Neural-network predictions for real and hypothetical materials (not calculations).

At the ML-r2SCAN+rVV10 shifted to the HSE06 gap level, BaNaInAg₃Cl₉ [C2/m] shows an onset of direct absorption at 10 per μm of 4.7 eV.